Output of a DFT surrogate.

With ML-r2SCAN, we obtain for SbP2O6F [C2/c, monoclinic] a formation energy with spin-orbit coupling of -2.16 eV/atom.
Calculations on K4NpPu3Te8 [R-3m, rhombohedral] with ML-r2SCAN+rVV10 yield a distance to the next valence band of its spin of 0.036 eV.